Surrogate-model predictions

- monoclinic hafnium(IV) oxide [P2₁/c, no. 14], Nb–Zr defect pair (NbHf–ZrHf): ML-HSE06 hybrid DFT binding energy Eb (neutral defects, energy cost of separating the pair) 0 eV
- germanium, Ag–F defect pair (Ag_Ge–Fᵢ): estimated HSE06 hybrid DFT binding energy Eb (Ag_Ge× + Fᵢ• -> (Ag_Ge-Fᵢ)•, energy cost of separating the pair) 0.62 eV
- hexagonal boron nitride, Cl–O defect pair (Clᵢ–Oᵢ): ML-HSE06 hybrid DFT binding energy Eb (Clᵢ• + Oᵢ× -> (Clᵢ-Oᵢ)•, energy cost of separating the pair) 1.3 eV
- elemental silicon, Au–K defect pair (Au_Si–Kᵢ): estimated HSE06 hybrid DFT binding energy Eb (Au_Si′ + Kᵢ• + e⁻ -> (Au_Si-Kᵢ)′, energy cost of separating the pair) 1.02 eV
- sinoite (disilicon dinitride oxide), C–Na defect pair (CO–NaSi): ML-predicted HSE06 hybrid DFT binding energy Eb (C_O× + Na_Si• -> (C_O-Na_Si)•, energy cost of separating the pair) 3.65 eV
- 4H-SiC [P63mc], Be on Si's site next to interstitial Co: ML-HSE06 hybrid DFT binding energy Eb (EF = Ev + Eg/2, energy cost of separating the pair) 2.16 eV
- bixbyite diindium trioxide, La at the In position neighboring vanadium in an interstitial position: estimated HSE06 hybrid DFT binding energy Eb (n-type limit, EF = Ec, energy cost of separating the pair) 0.21 eV
- monoclinic zirconium(IV) oxide [P2₁/c, no. 14], Sr–vacancy defect pair (SrZr–VZr): ML-predicted HSE06 hybrid DFT binding energy Eb (Fermi level at the host's own trapped hole's level, energy cost of separating the pair) 1.32 eV
- monoclinic ordered Hf₀.₅Zr₀.₅O₂ [Pc, no. 7], B–P defect pair (BHf–PHf), modeled as an ordered alloy: ML-estimated HSE06 hybrid DFT binding energy Eb (B_Hf′′ + P_Hf′′′ -> (B_Hf-P_Hf)′′′′′, energy cost of separating the pair) 0.15 eV
- gallium monoarsenide, Ag–S defect pair (AgGa–SAs): surrogate HSE06 hybrid DFT binding energy Eb (Ag_Ga′′ + S_As• -> (Ag_Ga-S_As)′, energy cost of separating the pair) 1.04 eV
- sapphire (aluminum(III) oxide), C–Sn defect pair (CO–SnAl): ML-predicted HSE06 hybrid DFT binding energy Eb (C_O′′ + Sn_Al′ -> (C_O-Sn_Al)′′′, energy cost of separating the pair) 0.07 eV
- monoclinic indium gallium zinc oxide [P2/m, no. 10], Hf–La defect pair (HfIn–LaIn), modeled as an ordered alloy: ML-estimated HSE06 hybrid DFT binding energy Eb (Hf_In• + La_In× -> (Hf_In-La_In)•, energy cost of separating the pair) 0.17 eV